CsFeZnTe3 [Cmcm] by ML-r2SCAN+rVV10 -> mean electron effective mass 3 electron masses
Bi2WO6 [Pca2_1] by ML-r²SCAN -> hole mass 4 m_e
Co3Ir(NO2)4(NO3)16 [P1] by ML-r2SCAN+rVV10 -> shear modulus 8 GPa
Mg2La on top of AlGaSb2(001) by ML-r²SCAN -> interface energy -1.0 J/m²
BL NiS by ML-r2SCAN+rVV10 (remark: this method failed a lab check) -> work of separation 0.45 J/m²
Si3Ag2Sn3Se11 [P6/m] by ML-r2SCAN+rVV10 (remark: without LO-TO splitting) -> highest zone-center phonon frequency 506 cm⁻¹
Pt, isolated Ca impurity by ML-r²SCAN -> heat of solution from its element -2.3 eV
Ag2SeO3 [P2_1/c], Ag vacancy defect by ML-r2SCAN with HSE06 band edges (remark: further charges may be stable) -> transition level above valence band (0/-1) 0.8 eV
Pd2AuGa4 [C2/m] by ML-r²SCAN -> formation energy -0.4 eV per atom
NaMg2AlS4 [I-4], temperature: 300 by ML-r²SCAN -> mean lattice thermal conductivity with one isotope of each element at 300 K by the Boltzmann equation in r2SCAN 8 W/(m K)
Ag2Tl2Se3S [C2], neutral S vacancy defect, sulfur-rich environment by ML-r²SCAN -> formation energy 1.3 eV
Sn3MgBr8 [R-3m] by ML-HSE -> predicted band gap 2.9 eV
Ba7AgBi2O2 [I4/mmm] by ML-r²SCAN -> predicted band gap 0.0 eV
a-Si0.87Sr0.08Mg0.05OxNy (N/(N+O) = 0.14) by an ML model of a learned potential -> density 2.6 g/cm³
Pnnm OsSb2(101) on F-43m CdS(100) by ML-r2SCAN+rVV10 with HSE06 band edges -> valence offset (film less substrate) 1.4 eV
copper(001) in contact with ceria(111) by ML-r2SCAN+rVV10 with HSE06 band edges -> electron barrier 0.8 eV